Estimated by a model fitted to DFT

{"compound": "o-HfO2", "space_group": "Pca21, orthorhombic", "system": "lithium substituting for hafnium neighboring silver substituting for hafnium (Li_{Hf}–Ag_{Hf})", "method": "ML-predicted DFT-HSE06", "association energy for neutral defects (positive = bound) [eV]": 1.28}
{"compound": "alpha-quartz SiO2", "space_group": "P3221", "system": "Be on Si's site next to F on O's site", "method": "ML-predicted DFT-HSE06", "association energy for neutral defects (positive = bound) [eV]": 6.35}
{"compound": "fluorite CaF2", "system": "yttrium substituting for calcium neighboring nitrogen substituting for fluorine (Y_{Ca}–N_{F})", "method": "ML-DFT-HSE06", "association energy for neutral defects (positive = bound) [eV]": 6.23}
{"compound": "monoclinic ZrO2", "system": "magnesium substituting for zirconium neighboring potassium substituting for zirconium (Mg_{Zr}–K_{Zr})", "method": "ML-DFT-HSE06", "association energy for Fermi energy at mid-gap (positive = bound) [eV]": -0.64}
{"compound": "rhombohedral perovskite LaAlO3", "system": "vacancy on the oxygen sublattice neighboring beryllium substituting for lanthanum (V_{O}–Be_{La})", "method": "ML-estimated DFT-HSE06", "association energy for neutral defects (positive = bound) [eV]": 3.77}
{"compound": "diamond (C)", "system": "substitutional chlorine impurity neighboring a substitutional boron impurity (Cl_{C}–B_{C})", "method": "estimated DFT-HSE06", "association energy for B_{C}^{-} + Cl_{C}^{+} -> (B_{C}–Cl_{C})^{0} (positive = bound) [eV]": 2.27}
{"compound": "molybdenite (MoS2)", "space_group": "P63/mmc, hexagonal", "system": "cobalt in an interstitial position neighboring chlorine substituting for sulfur (Co_{i}–Cl_{S})", "method": "ML-estimated DFT-HSE06", "association energy for Cl_{S}^{0} + Co_{i}^{0} + e⁻ -> (Cl_{S}–Co_{i})^{-} (positive = bound) [eV]": 0.29}
{"compound": "4H-SiC", "system": "fluorine substituting for carbon neighboring beryllium substituting for carbon (F_{C}–Be_{C})", "method": "ML-predicted DFT-HSE06", "association energy for Be_{C}^{2-} + F_{C}^{+} -> (Be_{C}–F_{C})^{-} (positive = bound) [eV]": 1.93}
{"compound": "GaN", "system": "beryllium in an interstitial position neighboring sulfur substituting for nitrogen (Be_{i}–S_{N})", "method": "surrogate DFT-HSE06", "association energy for Fermi energy at the valence band edge (positive = bound) [eV]": -1.13}
{"compound": "Si", "system": "lithium in an interstitial position neighboring a substitutional strontium impurity (Li_{i}–Sr_{Si})", "method": "ML-DFT-HSE06", "association energy for Fermi energy at mid-gap (positive = bound) [eV]": 0.74}
{"compound": "θ-Al2O3", "system": "zinc substituting for aluminum neighboring boron substituting for aluminum (Zn_{Al}–B_{Al})", "method": "ML-estimated DFT-HSE06", "association energy for Fermi energy at the valence band edge (positive = bound) [eV]": -0.05}
{"compound": "anatase TiO2", "system": "silicon substituting for titanium neighboring aluminum substituting for titanium (Si_{Ti}–Al_{Ti})", "method": "surrogate DFT-HSE06", "association energy for Al_{Ti}^{0} + Si_{Ti}^{+} -> (Al_{Ti}–Si_{Ti})^{+} (positive = bound) [eV]": 0.52}
{"compound": "ZrSiO4", "space_group": "I41/amd", "system": "Li on Si's site next to interstitial Cu", "method": "estimated DFT-HSE06", "association energy for Li_{Si}^{3-} + Cu_{i}^{+} -> (Li_{Si}–Cu_{i})^{2-} (positive = bound) [eV]": 2.1}
{"compound": "bixbyite Y2O3", "system": "manganese in an interstitial position neighboring arsenic substituting for oxygen (Mn_{i}–As_{O})", "method": "estimated DFT-HSE06", "association energy for As_{O}^{2+} + Mn_{i}^{2+} -> (As_{O}–Mn_{i})^{4+} (positive = bound) [eV]": -0.02}
{"compound": "bixbyite In2O3", "space_group": "Ia-3, cubic", "system": "sodium in an interstitial position neighboring silicon substituting for indium (Na_{i}–Si_{In})", "method": "estimated DFT-HSE06", "association energy for Si_{In}^{+} + Na_{i}^{+} -> (Si_{In}–Na_{i})^{2+} (positive = bound) [eV]": 0.08}
{"compound": "zircon-type HfSiO4", "system": "tantalum substituting for silicon neighboring iron substituting for hafnium (Ta_{Si}–Fe_{Hf})", "method": "ML-DFT-HSE06", "association energy for Fe_{Hf}^{+} + Ta_{Si}^{+} -> (Fe_{Hf}–Ta_{Si})^{2+} (positive = bound) [eV]": -0.07}
{"compound": "h-BN", "system": "tantalum substituting for boron neighboring gallium substituting for nitrogen (Ta_{B}–Ga_{N})", "method": "estimated DFT-HSE06", "association energy for Ga_{N}^{0} + Ta_{B}^{0} -> (Ga_{N}–Ta_{B})^{0} (positive = bound) [eV]": 3.45}
{"compound": "zinc-blende ZnS", "space_group": "F-43m", "system": "Cl on S's site next to interstitial Cl", "method": "ML-predicted DFT-HSE06", "association energy for neutral defects (positive = bound) [eV]": 3.11}
{"compound": "Cu2O", "space_group": "Pn-3m", "system": "Hf on Cu's site next to interstitial K", "method": "ML-predicted DFT-HSE06", "association energy for Hf_{Cu}^{0} + K_{i}^{+} -> (Hf_{Cu}–K_{i})^{+} (positive = bound) [eV]": 0.24}
{"compound": "beta-Ga2O3", "system": "silicon substituting for gallium neighboring arsenic substituting for oxygen (Si_{Ga}–As_{O})", "method": "ML-predicted DFT-HSE06", "association energy for As_{O}^{-} + Si_{Ga}^{+} -> (As_{O}–Si_{Ga})^{0} (positive = bound) [eV]": 0.45}
{"compound": "ZnO", "system": "scandium substituting for zinc neighboring aluminum substituting for zinc (Sc_{Zn}–Al_{Zn})", "method": "ML-DFT-HSE06", "association energy for Al_{Zn}^{+} + Sc_{Zn}^{+} -> (Al_{Zn}–Sc_{Zn})^{2+} (positive = bound) [eV]": -0.45}
{"compound": "wurtzite AlN", "space_group": "P63mc", "system": "vacancy of Al next to interstitial Na", "method": "ML-estimated DFT-HSE06", "association energy for V_{Al}^{-} + Na_{i}^{+} -> (V_{Al}–Na_{i})^{0} (positive = bound) [eV]": 2.31}
{"compound": "A-type La2O3", "system": "silicon substituting for lanthanum neighboring nitrogen substituting for oxygen (Si_{La}–N_{O})", "method": "surrogate DFT-HSE06", "association energy for neutral defects (positive = bound) [eV]": 3.03}
{"compound": "InGaZnO4", "space_group": "P2/m, monoclinic", "system": "fluorine in an interstitial position neighboring aluminum substituting for indium (F_{i}–Al_{In}), atomically ordered alloy", "method": "estimated DFT-HSE06", "association energy for Al_{In}^{0} + F_{i}^{0} -> (Al_{In}–F_{i})^{0} (positive = bound) [eV]": 0.46}
{"compound": "GaSb", "system": "selenium substituting for antimony neighboring carbon substituting for antimony (Se_{Sb}–C_{Sb})", "method": "surrogate DFT-HSE06", "association energy for neutral defects (positive = bound) [eV]": 0.89}